Surrogate-model predictions

Within ML-r²SCAN+rVV10, the face-centered cubic Ni(100)/orthorhombic InVO₄(011) interface (remark: this method failed a lab check: work of separation) is found to have an interfacial work of separation of 1.8 J/m2.